{"formula": "U2PdGe2", "sg": "C2/m", "xc": "ML-DFT (r2SCAN)", "resistivity times mean free path along worst axis [×10⁻¹⁶ Ω m²]": 67}
{"formula": "IrRh5B4", "sg": "Pnnm", "xc": "ML-DFT (r2SCAN)", "resistivity times mean free path along worst axis [×10⁻¹⁶ Ω m²]": 17.4}
{"formula": "Ca2MgIn5", "sg": "I4/mmm", "xc": "ML-DFT (r2SCAN)", "resistivity times mean free path along worst axis [×10⁻¹⁶ Ω m²]": 14.2}
{"formula": "Ti5ZnPt4", "sg": "P1", "xc": "ML-DFT (r2SCAN)", "resistivity times mean free path along worst axis [×10⁻¹⁶ Ω m²]": 32.5}